compound, method, remark, ideal work of separation [J m⁻²]
bilayer of TaRhSe4, ML-r²SCAN+rVV10, this method failed a lab check, 0.341
bilayer of CoTe, ML-r²SCAN+rVV10, this method failed a lab check, 0.368
bilayer of Cu2I5, ML-r²SCAN+rVV10, this method failed a lab check, 0.263
bilayer of NbTe2, ML-r²SCAN+rVV10, this method failed a lab check, 0.452
bilayer SiP, ML-r²SCAN+rVV10, this method failed a lab check, 0.255
bilayer of CuTe, ML-r²SCAN+rVV10, this method failed a lab check, 0.344
bilayer of Ta2Te, ML-r²SCAN+rVV10, this method failed a lab check, 0.524
bilayer of LaGeI, ML-r²SCAN+rVV10, this method failed a lab check, 0.230
bilayer of Pb2AgSe4, ML-r²SCAN+rVV10, this method failed a lab check, 0.411
bilayer Fe3S4, ML-r²SCAN+rVV10, this method failed a lab check, 0.381
bilayer of FeSBr, ML-r²SCAN+rVV10, this method failed a lab check, 0.241
bilayer of GeAs2S6, ML-r²SCAN+rVV10, this method failed a lab check, 0.262
bilayer of PAs2, ML-r²SCAN+rVV10, this method failed a lab check, 0.305
bilayer GeI2, ML-r²SCAN+rVV10, this method failed a lab check, 0.202
bilayer of CrAgSb2S6, ML-r²SCAN+rVV10, this method failed a lab check, 0.340
bilayer of SiBi2, ML-r²SCAN+rVV10, this method failed a lab check, 0.350
bilayer of Lu2Se, ML-r²SCAN+rVV10, this method failed a lab check, 0.402
bilayer of LaAsSe4, ML-r²SCAN+rVV10, this method failed a lab check, 0.276
bilayer of MgB2Te6, ML-r²SCAN+rVV10, this method failed a lab check, 0.290
bilayer LiReSe2F4, ML-r²SCAN+rVV10, this method failed a lab check, 0.290
bilayer of Bi2S2Se, ML-r²SCAN+rVV10, this method failed a lab check, 0.280
bilayer of Zr5As2Te4, ML-r²SCAN+rVV10, this method failed a lab check, 0.382
bilayer of Al2Te2Se, ML-r²SCAN+rVV10, this method failed a lab check, 0.228
CdIn2S4 homobilayer (parent space group 160), ML-r²SCAN+rVV10, this method failed a lab check, 0.435
bilayer of GeSb, ML-r²SCAN+rVV10, this method failed a lab check, 0.311
bilayer Nb2CS2, ML-r²SCAN+rVV10, this method failed a lab check, 0.384
bilayer YBr3, ML-r²SCAN+rVV10, this method failed a lab check, 0.160
bilayer of Zn2In2S5, ML-r²SCAN+rVV10, this method failed a lab check, 0.521
bilayer of InOBr, ML-r²SCAN+rVV10, this method failed a lab check, 0.214
bilayer of InSiTe3, ML-r²SCAN+rVV10, this method failed a lab check, 0.260
bilayer of GeP2Se6, ML-r²SCAN+rVV10, this method failed a lab check, 0.270
bilayer CuCN2H3, ML-r²SCAN+rVV10, this method failed a lab check, 0.352